amorphous Si34.9Zr6.7O8.8N49.6; ML-r²SCAN+rVV10 (remark: a learned potential made the glass); mean number of nearest neighbours around a cation 4.28
amorphous Co75Sr25 oxide; ML-r²SCAN+rVV10 (remark: a learned potential made the glass); mean number of nearest neighbours around a cation 5.12
amorphous Al71Ca29 oxide; ML-r²SCAN+rVV10 (remark: a learned potential made the glass); mean number of nearest neighbours around a cation 4.81
amorphous Ta-Zr-O (cation ratio Ta:Zr = 85:15); ML-r²SCAN+rVV10 (remark: a learned potential made the glass); mean number of nearest neighbours around a cation 5.77
amorphous Sn44Si39Ga17 oxide; ML-r²SCAN+rVV10 (remark: a learned potential made the glass); mean number of nearest neighbours around a cation 4.81
amorphous Si34.5Ca3.4O41.6N20.5; ML-r²SCAN+rVV10 (remark: a learned potential made the glass); mean number of nearest neighbours around a cation 4.16
amorphous tantalum aluminum hafnium oxide (Ta0.38Al0.34Hf0.28O2.02); ML-r²SCAN+rVV10 (remark: a learned potential made the glass); mean number of nearest neighbours around a cation 5.54
amorphous Al-Hf-Si-O (cation ratio Al:Hf:Si = 78:15:7); ML-r²SCAN+rVV10 (remark: a learned potential made the glass); mean number of nearest neighbours around a cation 4.85